crystal & method & remark & valence offset (film less substrate) [eV] \\
\hline
cubic InAs (110) deposited on cubic Xe (100) & ML-r2SCAN+rVV10 with HSE06 band edges & - & 3.22 \\
cubic CaF$_{2}$ (111) deposited on rhombohedral BaSiF$_{6}$ (11$\bar{2}$0) & ML-r2SCAN+rVV10 with HSE06 band edges & - & 0.55 \\
HfO$_{2}$ (011) (Pbca) deposited on hexagonal AlN (11$\bar{2}$0) & ML-r2SCAN+rVV10 with HSE06 band edges & - & -1.38 \\
cubic La$_{2}$O$_{3}$ (110) deposited on cubic SrO (100) & ML-r2SCAN+rVV10 with HSE06 band edges & - & -0.31 \\
rhombohedral Ba$_{3}$W$_{2}$O$_{9}$ (01$\bar{1}$2) deposited on hexagonal AlN (11$\bar{2}$0) & ML-r2SCAN+rVV10 with HSE06 band edges & - & -1.48 \\
rhombohedral AgScO$_{2}$ (01$\bar{1}$2) deposited on monoclinic As$_{2}$Te$_{3}$ (201) & ML-r2SCAN+rVV10 with HSE06 band edges & - & -0.99 \\
trigonal La$_{2}$O$_{3}$ (0001) deposited on hexagonal YInO$_{3}$ (10$\bar{1}$0) & ML-r2SCAN+rVV10 with HSE06 band edges & - & 0.27 \\
trigonal PtS$_{2}$ (0001) deposited on cubic ZrOS (110), lattice match 2 & ML-r2SCAN+rVV10 with HSE06 band edges & - & 0.91 \\
hexagonal GaS (0001) deposited on cubic InP (110) & ML-r2SCAN+rVV10 with HSE06 band edges & - & -0.68 \\
hexagonal Li$_{3}$N (11$\bar{2}$0) deposited on cubic LaAlO$_{3}$ (110) & ML-r2SCAN+rVV10 with HSE06 band edges & - & 2.99 \\
Fm-3m KCl(100) on P4mm BaTiO3(100) & ML-r2SCAN+rVV10 with HSE06 band edges & - & -0.36 \\
tetragonal K$_{2}$PdCl$_{4}$ (100) deposited on monoclinic Bi$_{2}$Ti$_{4}$O$_{11}$ (100), lattice match 2 & ML-r2SCAN+rVV10 with HSE06 band edges & - & 0.68 \\
cubic Na$_{2}$Te (111) deposited on cubic Si (100) & ML-r2SCAN+rVV10 with HSE06 band edges & - & -1.34 \\
rhombohedral BaNiF$_{6}$ (10$\bar{1}$0) deposited on triclinic HfZrO$_{4}$ (110) [baddeleyite (110)] & ML-r2SCAN+rVV10 with HSE06 band edges & - & -2.81 \\
hexagonal MoSe$_{2}$ (0001) deposited on cubic KF (100) & ML-r2SCAN+rVV10 with HSE06 band edges & - & 2.71 \\
rhombohedral Sr$_{3}$P$_{2}$O$_{8}$ (0001) deposited on tetragonal SrTiN$_{2}$ (001), lattice match 2 & ML-r2SCAN+rVV10 with HSE06 band edges & - & -3.36 \\
trigonal CaI$_{2}$ (0001) deposited on orthorhombic BiVO$_{4}$ (010) & ML-r2SCAN+rVV10 with HSE06 band edges & - & 1.19 \\
P21/c La2Si2O7(011) on R-3m NaLuS2(0001) & ML-r2SCAN+rVV10 with HSE06 band edges & - & -1.42 \\
hexagonal Ba$_{4}$Ta$_{2}$O$_{9}$ (10$\bar{1}$0) deposited on orthorhombic InPO$_{4}$ (112) & ML-r2SCAN+rVV10 with HSE06 band edges & - & 1.92 \\
P4/nmm WO3(001) on Pnnm RuSb2(110) & ML-r2SCAN+rVV10 with HSE06 band edges & - & -1.97 \\
cubic K$_{2}$PdCl$_{6}$ (110) deposited on orthorhombic Si$_{2}$N$_{2}$O (110) & ML-r2SCAN+rVV10 with HSE06 band edges & - & -0.65 \\
P4/nmm LaOF(100) on I-42m Cu2ZnSiTe4(001) & ML-r2SCAN+rVV10 with HSE06 band edges & - & -2.72 \\
rhombohedral InSe (0001) deposited on rhombohedral RbTmO$_{2}$ (10$\bar{1}$4) & ML-r2SCAN+rVV10 with HSE06 band edges & 4f levels left out & -0.32 \\
monoclinic LaNbO$_{4}$ (010) deposited on monoclinic InNbO$_{4}$ (110) & ML-r2SCAN+rVV10 with HSE06 band edges & - & -0.08 \\
I-42m NiSi3P4(102) on Fm-3m Rb2S(111) & ML-r2SCAN+rVV10 with HSE06 band edges & - & -0.02 \\
orthorhombic BaZnOS (010) deposited on cubic GaAs (110) & ML-r2SCAN+rVV10 with HSE06 band edges & - & -1.92 \\
tetragonal BaS$_{3}$ (101) deposited on cubic SrF$_{2}$ (111) & ML-r2SCAN+rVV10 with HSE06 band edges & - & 4.58 \\
hexagonal TlInS$_{2}$ (0001) deposited on rhombohedral Ba$_{2}$NF (10$\bar{1}$4) & ML-r2SCAN+rVV10 with HSE06 band edges & - & -0.34 \\
Pbca HfO2(001) on P63/mmc Sc2O2S(0001) & ML-r2SCAN+rVV10 with HSE06 band edges & - & -2.00 \\
cubic LiBr (100) deposited on trigonal SiO$_{2}$ (10$\bar{1}$1), lattice match 2 & ML-r2SCAN+rVV10 with HSE06 band edges & - & 2.29 \\
cubic Ge (100) deposited on trigonal SnS$_{2}$ (0001) & ML-r2SCAN+rVV10 with HSE06 band edges & - & 1.73 \\
cubic RbF (100) deposited on cubic AlP (110) & ML-r2SCAN+rVV10 with HSE06 band edges & - & -3.41 \\